According to ML-r2SCAN, the (001) surface of Zn2GeTiN4 in P21 has an occupied surface-state level above the bulk VBM of 0.325 eV.
According to ML-r²SCAN+U, a (001) slab of NaZnLu(AsO$_{4}$)$_{2}$ in #2 has an occupied surface-state level above the bulk VBM of 0.357 eV.
At the ML-r2SCAN level, the (001) surface of SrAl4S7 in P4/mmm shows an occupied surface-state level above the bulk VBM of 0.303 eV.
According to ML-r2SCAN, a (01$\bar{1}$2) slab of YLaO$_{3}$ in #167 has an occupied surface-state level above the bulk VBM of 0.241 eV.
At the ML-r2SCAN level, a (100) slab of monoclinic gadolinium oxyorthosilicate shows an occupied surface-state level above the bulk VBM of 0.324 eV.
At the ML-r2SCAN level, the (100) surface of SbNi2VO6 in Pnma shows an occupied surface-state level above the bulk VBM of 0.320 eV.
According to ML-r2SCAN, the (10-14) surface of HgMgO2 in R-3m has an occupied surface-state level above the bulk VBM of 0.450 eV.
At the ML-r2SCAN level, the (001) surface of ZrTiO4 in Cmcm shows an occupied surface-state level above the bulk VBM of 0.280 eV.
According to ML-r2SCAN, a (01$\bar{1}$) slab of Rb$_{2}$CaP$_{2}$O$_{7}$ in #2 has an occupied surface-state level above the bulk VBM of 0.417 eV.
According to ML-r2SCAN, the (011) surface of Sc3TaO7 in Cmcm has an occupied surface-state level above the bulk VBM of 0.176 eV.
At the ML-r2SCAN level, a (10$\bar{1}$4) slab of Sc$_{2}$(TeO$_{4}$)$_{3}$ in #167 shows an occupied surface-state level above the bulk VBM of 0.81 eV.
At the ML-r2SCAN level, a (100) slab of Ca$_{4}$Mg$_{4}$Ru$_{3}$H$_{22}$ in #215 shows an occupied surface-state level above the bulk VBM of 0.471 eV.
According to ML-r2SCAN, the (102) surface of Sr4GaNbO8 in P21/c has an occupied surface-state level above the bulk VBM of 0.519 eV.
According to ML-r²SCAN+rVV10, the (010) surface of AgZn2GaS4 in Pmn21 has an occupied surface-state level above the bulk VBM of 0.159 eV.
At the ML-r2SCAN level, a (010) slab of NaZn$_{2}$(HPO$_{4}$)(PO$_{4}$) in #2 shows an occupied surface-state level above the bulk VBM of 0.306 eV.
At the ML-r2SCAN level, a (001) slab of InF$_{3}$ (indium fluoride) in #62 shows an occupied surface-state level above the bulk VBM of 1.31 eV.